Surrogate-model predictions

Q: What does ML-predicted HSE06 give for a complex of Se on the O site and a vacant O site in HfO2 (space group Pca21) (remark: shallow levels aren't counted)?
A: The +8/+6 level relative to the VBM is 0.25 eV.